Estimates, from a fitted model

For each compound: ML-estimated C_11 [GPa]; ML-estimated linear thermal expansion coefficient [10⁻⁶/K]; ML-estimated Debye θ [K]
Li₀.₉₅Ag₀.₀₅Cl = 49.2, 43.0, 379
Sr2TcO4 = 252, 11.1, 454
Fe0.06Ni0.94 = 259, 12.7, 463
Ni0.7Cr0.3 = 289, 12.4, 498
Cs5Cd3PtF15 = 55, 23.8, 209
Ce₂Au₃I₃Cl = 64, 20.4, 135
Y₃Cu₂₀P₆ = 192, 15.7, 334
CaP = 101, 14.3, 409
Sm2NiGa4Ge2 = 142, 14.5, 289
CeIr (space group Pm-3m, cubic) = 152, 8.0, 156
PbMg₀.₅₄Ta₀.₄₆O₃ = 191, 8.7, 343
SrBe₃IF₇ = 76, 17.6, 294
MgH₁.₈₇F₀.₁₃ = 94, 15.6, 690
Al₂₃Ni₅₄Ag₂₃ = 211, 13.3, 358
LiS₃Br = 22.6, 31.6, 194
Hf0.91Y0.09O1.909 = 385, 7.5, 457